Estimates, from a fitted model

Columns: ML-estimated bandgap [eV]; ML-estimated temperature of fusion [K]
Gd0.79Sc1.21Se3: 1.2 1713
FeAsSe₀.₉₇S₀.₀₃: 0.27 1347
RbCa₂BCl₂S₃: 4.4 996
rhombohedral ScI₀.₃Br₂.₇ (R3̄, no. 148): 3.5 1009
monoclinic Ba₅CaO₆ (C2/m, no. 12): 4.1 2044
Na4Sn7S16: 2.0 981
KLaSiS₄: 3.9 1355
Br₄Zr: 3.7 593
Sn₀.₉₇₁Cu₀.₀₂₉Se₂: 1.1 912
Br₃Cu₂Rb: 3.7 608
Bi₂Ge₀.₄₅C₀.₅₅O₅: 3.4 1209
ZnNi₂GeS₄: 1.1 1223
PRuSe: 1.1 1605
Rb₀.₈Cs₀.₂TbSe₂: 2.9 1681
La₃CuSnS₇: 2.3 1534
B₀.₉₄C₀.₀₆: 1.7 2297
CsTmHgSe3: 2.5 1273
HgSc₀.₀₆Cr₁.₉₄Se₄: 0.70 1332
Cs₆Zr₃NiH₁₂I₈: 2.0 807
Ca₀.₉₂La₀.₀₈NdAlO₄: 5.6 2077
Ag2CdSnSe4: 1.1 1084
FeNb₀.₀₄Mo₀.₉₆BrO₄: 1.9 1101
Hf0.33Ti0.67Se2: 0.18 1428
Al₀.₅B₀.₅N: 6.1 1915